# Learned estimates of DFT results for known or invented materials (not simulated directly)

ML-DFT (r2SCAN) gives monoclinic RhSF (P21/c) a conduction-band effective mass of 1.36 m₀.
ML-r2SCAN+rVV10 gives the (100) surface of SbTe5 (P2/m) an E_vac − E_F of 4.84 eV.